# ML estimates for possibly hypothetical materials (not first-principles results)

1. Al alloyed with C (T = 650 K): ML-r2SCAN meta-GGA Gibbs energy of GB segregation -0.5 eV
2. Pt2CuGa in Fm-3m, (111) surface: ML-r2SCAN meta-GGA work function 4.8 eV
3. Ti₃AlC₂(0001) (P6₃/mmc)/AlSb(110) (F4̄3m) Schottky contact: ML-r2SCAN+rVV10 with HSE06 band edges (remark: this method failed a lab check) barrier height ΦBn 0.8 eV
4. non-crystalline Si₁₇.₅Na₁₁.₃Ti₁₀.₁O₆₁: ML-r2SCAN+rVV10 (remark: a learned potential made the glass) Young's modulus E 60 GPa
5. In₇LaSe₂₀ (100) surface in Cm: ML-r2SCAN+rVV10 E_surf 0.2 J m⁻²
6. Bi₂In₂Ba in P6₃/mmc: ML-PBEsol + SOC resistivity ρ at 300 K 60 uOhm cm
7. CaSb₂S₂F₄ in I4/mmm: ML-r2SCAN meta-GGA me* 0.27 m_0
8. Mg2Ta2Ir3 in P-1, (10-2) surface: ML-r2SCAN meta-GGA r2SCAN-calculated hydrogen adsorption energy ΔE_H -0.9 eV
9. Ge₀.₁₅₆₂₅Si₀.₈₄₃₇₅/Ge₀.₅₃₁₂₅Si₀.₄₆₈₇₅ heterojunction, (001) orientation, at the in-plane lattice constant of Ge: ML-HSE06 + SOC (remark: this method failed a lab check) conduction band discontinuity ΔEc (positive if higher in Si₀.₄₆₈₇₅Ge₀.₅₃₁₂₅) 0.3 eV
10. SnZn₂₆Te₂₇ in F4̄3m: ML-r2SCANh ΔEf -0.6 eV atom⁻¹
11. Hf4CoSi in P4/mcc: ML-revTPSS ΔEf -0.5 eV atom⁻¹
12. CuLu₃O₅ (100) surface in P2₁/m: ML-r2SCAN meta-GGA ionisation energy 4.9 eV
13. SnOs₂Si₃ in C222₁, Sn-on-Os antisite defect (Sn_Os): ML-DD-RSH-CAM (remark: further charges may be stable) acceptor ionization energy (-/0) 0.4 eV
14. BaTiO3/BiAlO3 on BaTiO3(001): an ML model of a dielectric-dependent hybrid + SOC (remark: this method failed a lab check) conduction band discontinuity ΔEc (positive if higher in BiAlO₃) 0.0 eV
15. La2Zr2O5Se2 in I4/mmm: ML-r2SCAN meta-GGA average lattice thermal conductivity κL at 300 K without isotope scattering (Boltzmann transport equation, r2SCAN) 7 W m-1 K-1
16. non-crystalline GeAsTeSe (atomic ratio Ge:As:Te:Se = 10:10:15:65): ML-r2SCAN+rVV10 (remark: a learned potential made the glass) gravimetric density 4.5 g/cc